Surrogate-model predictions

1. θ-Al2O3 [No. 12], yttrium at the aluminum position complexed with an oxygen vacancy: surrogate HSE06 (remark: shallow levels aren't counted) acceptor ionization energy (0/-) 6.08 eV
2. monoclinic HfO2 [No. 14], nickel interstitial defect complexed with an oxygen interstitial: surrogate HSE06 (remark: shallow levels aren't counted) acceptor ionization energy (0/-) 2.89 eV
3. ordered Hf0.5Zr0.5O2 [No. 7], oxygen vacancy complexed with a beryllium interstitial defect, ordered alloy: ML-estimated HSE06 (remark: shallow levels aren't counted) transition level (4+/2+) above Ev 3.01 eV
4. diamond (C), substitutional magnesium complexed with a vanadium interstitial defect: ML-estimated HSE06 (remark: shallow levels aren't counted) donor level (+/0) above Ev 2.14 eV